GaAs/In0.5Al0.1875Ga0.3125P heterojunction on In0.375Ga0.625As(001) | ML-HSE06 + spin-orbit coupling (remark: this method failed a lab check) | hole barrier from the first layer into the second: 0.54 eV
In0.5Ga0.5As0.5P0.5/Al0.75Ga0.25As on GaAs(001) | ML-HSE06 + spin-orbit coupling (remark: this method failed a lab check) | hole barrier from the first layer into the second: 0.30 eV
Al0.6875In0.3125As/Al0.8125In0.1875P heterojunction on InP(001) | ML-HSE06 + spin-orbit coupling (remark: this method failed a lab check) | hole barrier from the first layer into the second: 0.26 eV
In0.6875Ga0.3125As0.8125P0.1875/In0.875Ga0.125As0.6875P0.3125 heterojunction on GaSb(001) | ML-HSE06 + spin-orbit coupling (remark: this method failed a lab check) | hole barrier from the first layer into the second: 0.09 eV
In0.75Ga0.25Sb/InSb on GaAs0.4375Sb0.5625(001) | ML-HSE06 + spin-orbit coupling (remark: this method failed a lab check) | hole barrier from the first layer into the second: -0.06 eV
In0.1875Al0.625Ga0.1875As0.5P0.5/Al0.25Ga0.75As0.4375P0.5Sb0.0625 heterojunction on Ge(110) | ML-HSE06 + spin-orbit coupling (remark: this method failed a lab check) | hole barrier from the first layer into the second: -0.36 eV
Ga0.8125Al0.1875Sb/In0.375Ga0.625As0.8125Sb0.1875 heterojunction on InP(110) | ML-HSE06 + spin-orbit coupling (remark: this method failed a lab check) | hole barrier from the first layer into the second: 0.59 eV
CdTe0.1875Se0.8125/CdSe heterojunction on InP(001) | ML-HSE06 + spin-orbit coupling (remark: this method failed a lab check) | hole barrier from the first layer into the second: 0.32 eV